Approximate values from a learned model for real and hypothetical materials:

BaCa2(AsO4)2 (Pnma) by ML-r2SCAN+SOC → spin-orbit-induced spin splitting in the valence band 0.00 meV
Ag2CdGeSeS3 (Cm) by ML-r2SCAN+SOC → spin-orbit-induced spin splitting in the valence band 2.09 meV
MgHgZn2Se4 (I-42m) by ML-r2SCAN+SOC → spin-orbit-induced spin splitting in the valence band 0.00 meV
Ca24Te2MoP15Au3 (P1) by ML-r2SCAN+SOC → spin-orbit-induced spin splitting in the valence band 2.55 meV
Cu2GaBSe4 (I-4) by ML-r2SCAN+SOC → spin-orbit-induced spin splitting in the valence band 10.65 meV
Li3BiF6 (Fm-3m) by ML-r2SCAN+SOC → spin-orbit-induced spin splitting in the valence band 0.00 meV
K5Br4F (Immm) by ML-r2SCAN+SOC → spin-orbit-induced spin splitting in the valence band 0.00 meV
Rb2HfBr6 (Fm-3m) by ML-r2SCAN+SOC → spin-orbit-induced spin splitting in the valence band 0.00 meV